Ga8As7P (space group F-43m), Ga migration by the vacancy mechanism, charge: 3, path: the easiest / ML-r2SCAN on a learned potential's paths / migration barrier 2.13 eV
MgBa2S3 (space group Pnma), Mg diffusion via vacancies, ion charge: 2, path: the easiest / ML-HSE06 on a learned potential's paths / migration barrier 1.93 eV
TiPt2La2 (space group C2/c), La hopping between interstitial positions, path: the easiest / ML-r2SCAN on a learned potential's paths / migration barrier 0.46 eV
yttrium(III) telluride (space group Fddd), Y hopping between interstitial positions, ion charge: 3, path: the easiest / ML-r2SCAN+rVV10 on a learned potential's paths / migration barrier 1.98 eV
W6Sn6Mg3O25 (space group C2/m), Mg diffusion via vacancies, ion charge: 2, path: the easiest / ML-HSE06 on a learned potential's paths / migration barrier 1.75 eV
Sr2InRhO5 (space group Cmc21), In migration by the vacancy mechanism, charge: 2, path: the easiest / ML-r2SCAN on a learned potential's paths / migration barrier 1.60 eV
Y7BO12 (space group C2/c), O diffusion via vacancies, ion charge: -2, path: the easiest / ML-r2SCAN on a learned potential's paths / migration barrier 0.85 eV
langasite-type CTAS, Ca hopping between interstitial positions, ion charge: 2, path: the easiest / ML-HSE06 on a learned potential's paths / migration barrier 0.51 eV
stannite-type CZTS, Cu hopping between interstitial positions, ion charge: 1, path: the easiest / ML-HSE06 on a learned potential's paths / migration barrier 0.18 eV
PtIr2Zr (space group P4/mmm), Ir hopping between interstitial positions, path: the easiest / ML-r2SCAN on a learned potential's paths / migration barrier 1.13 eV
Lu2Sn2O7 (space group Fd-3m), Lu migration by the vacancy mechanism, charge: 3, path: the easiest / ML-r2SCAN+U on a learned potential's paths / migration barrier 2.65 eV
Ga12Ca12As14N5 (space group P-43m), N hopping between interstitial positions, path: the easiest / ML-r2SCAN on a learned potential's paths / migration barrier 1.18 eV
Ba2ZnSb2 (space group Ibam), Zn migration by the interstitial mechanism, charge: 2, path: the easiest / ML-r2SCAN+rVV10 on a learned potential's paths / migration barrier 0.84 eV
La3N2Sn (space group Cmmm), La diffusion via vacancies, path: the easiest / ML-r2SCAN on a learned potential's paths / migration barrier 1.19 eV
SnAl2SrAs4 (space group I-42m), Sr hopping between interstitial positions, ion charge: 2, path: the easiest / ML-HSE06 on a learned potential's paths / migration barrier 0.77 eV
Sn3Pb2O8 (space group C2/m), Pb hopping between interstitial positions, ion charge: 2, path: the easiest / ML-HSE06 on a learned potential's paths / migration barrier 0.45 eV
Bi2O3 (space group Fddd), Bi migration by the vacancy mechanism, charge: 3, path: the easiest / ML-HSE06 on a learned potential's paths / migration barrier 1.06 eV
ThNaSe2F (space group P21/m), F diffusion via vacancies, ion charge: -1, path: the easiest / ML-r2SCAN+rVV10 on a learned potential's paths / migration barrier 0.94 eV
ZrB (space group Cmcm), B migration by the vacancy mechanism, path: the easiest / ML-r2SCAN on a learned potential's paths / migration barrier 1.55 eV
Mo2Fe5O12 (space group C2), Fe hopping between interstitial positions, ion charge: 3, path: the easiest / ML-r2SCAN+U on a learned potential's paths / migration barrier 1.28 eV
Sc2O2Se (space group I4/mmm), Sc diffusion via vacancies, ion charge: 3, path: the easiest / ML-HSE06 on a learned potential's paths / migration barrier 1.98 eV
Al5GeP4 (space group R3m), Al hopping between interstitial positions, path: the easiest / ML-r2SCAN on a learned potential's paths / migration barrier 0.82 eV
Ce7Hf14Pb6S32O16 (space group I-4), Pb migration by the vacancy mechanism, charge: 2, path: the easiest / ML-r2SCAN on a learned potential's paths / migration barrier 1.83 eV
In3AlSb4 (space group P-43m), In migration by the vacancy mechanism, charge: 3, path: the easiest / ML-HSE06 on a learned potential's paths / migration barrier 1.47 eV
MnNbVO6 (space group P21/m), V migration by the vacancy mechanism, charge: 3, path: the easiest / ML-r2SCAN+U on a learned potential's paths / migration barrier 2.15 eV
GaAlNdAcO6 (space group Pnma), Ac diffusion via vacancies, ion charge: 3, path: the easiest / ML-HSE06 on a learned potential's paths / migration barrier 4.09 eV
Mg4Sr2Ca (space group Immm), Mg hopping between interstitial positions, path: the easiest / ML-r2SCAN on a learned potential's paths / migration barrier 0.25 eV
Cu4PdY (space group P-6m2), Pd hopping between interstitial positions, path: the easiest / ML-r2SCAN on a learned potential's paths / migration barrier 0.53 eV
Cu3SrGe (space group P4/nmm), Sr diffusion via vacancies, path: the easiest / ML-r2SCAN on a learned potential's paths / migration barrier 1.22 eV
NiZnCu2O5 (space group P1), Zn diffusion via vacancies, ion charge: 2, path: the easiest / ML-r2SCAN+U on a learned potential's paths / migration barrier 0.94 eV
NiLiSbO4 (space group Imma), Li diffusion via vacancies, ion charge: 2, path: the easiest / ML-r2SCAN on a learned potential's paths / migration barrier 0.55 eV
AlY3O6 (space group R-3), O diffusion via vacancies, ion charge: -2, path: the easiest / ML-r2SCAN on a learned potential's paths / migration barrier 0.81 eV